Estimated by a model fitted to DFT

rock-salt NdTe(100)/orthorhombic TiSi(210) interface by estimated r2SCAN+rVV10 => ideal work of separation (W_sep) 1.3 J/m²
hexagonal NbAu₂(112̄0)/orthorhombic SrCaSn(001) interface by estimated r2SCAN+rVV10 (remark: this method failed a lab check: work of separation) => ideal work of separation (W_sep) 1.99 J/m²
I4/mmm SrGa4(101) on I-42m Ag2BaGeS4(110) by estimated r2SCAN+rVV10 (remark: this method failed a lab check: work of separation) => ideal work of separation (W_sep) 1.54 J/m²
Pm-3m MgAu(110) on I4/mmm Ca4P2O(001) by estimated r2SCAN+rVV10 (remark: this method failed a lab check: work of separation) => ideal work of separation (W_sep) 0.95 J/m²
Cmmm Nb5B6(010) on Pm-3m Ba3SnO(110) by estimated r2SCAN+rVV10 => ideal work of separation (W_sep) 1.42 J/m²
perovskite Ti₃AlC(100)/cubic CaSe(100) interface by estimated r2SCAN+rVV10 (remark: this method failed a lab check: work of separation) => ideal work of separation (W_sep) 1.47 J/m²
hexagonal WC(101̄0)/cubic HfPdSn(110) interface by estimated r2SCAN+rVV10 (remark: this method failed a lab check: work of separation) => ideal work of separation (W_sep) 3.47 J/m²
bcc W(110)/cubic PtSn₂(110) interface by estimated r2SCAN+rVV10 => ideal work of separation (W_sep) 3.42 J/m²